This document contains no calculations or measurements, only machine-learned estimates of what each named method would give. Some random noise has been added.

Result for anti-CdI2-type Ta<sub>2</sub>C(01-12) covered first with nitrogen at 0.17 monolayer coverage and then with Cu(111) (remark: this method has passed no lab check, and failed one on pairs that react), ML-predicted r2SCAN+rVV10 level, relaxed separation energy per unit area: 2.8 J m-2.
We report the ML-predicted r2SCAN meta-GGA separation energy per unit area (after relaxation, impurity kept on the side that minimizes the energy) for the Al<sub>3</sub>Sc(111)/TiSi<sub>2</sub>(001) (C49 type) boundary decorated with carbon at 11.9 atoms per nm² (remark: not checked against measurements) as 2.1 J m-2.
According to ML-predicted r2SCAN meta-GGA, the interfacial segregation energy (energy at the preferred interface site, taking the semiconductor interior as zero) for a single boron atom replacing Si placed at the Yb-on-Si(110) interface (remark: an idealized interface) equals about -1.28 eV.
In ML-predicted r2SCAN meta-GGA, the segregation energy (minimum dopant energy over interface sites minus its energy within the semiconductor) associated with the Mo<sub>3</sub>Ge/Si(110) heterointerface hosting interstitial manganese (remark: an idealized interface) is -2.3 eV.
ML-predicted r2SCAN meta-GGA puts the relaxed separation work (lower of the values for leaving the impurity on the film or on the substrate) for the Ag(111)/rock salt-type TiN(110) junction incorporating carbon impurities at 5.3e14 cm⁻² (remark: not checked against measurements) at about 1.20 J m-2.
Note that the ML-predicted r2SCAN meta-GGA segregation energy per atom (most stable interface position minus a position inside the semiconductor) for an extra hydrogen atom between lattice sites at the junction of W (bcc) and Ge(111) (remark: an idealized interface) is -1.1 eV.
In this work, the binding energy (positive if they attract) (between neutral defects) for the O self-interstitial adjacent to substitutional Cl on the O site (O$_{i}$–Cl$_{O}$) in wurtzite ZnO (#186) at the ML-predicted HSE06 hybrid DFT level is 0.70 eV.
We consider a vacancy whose nearest neighbours include three S and one As in diamond cubic Si (Fd-3m), for which the ML-predicted HSE06 hybrid DFT total association energy (energy released when the vacancy and all dopants come together, all species neutral) is 10.0 eV.
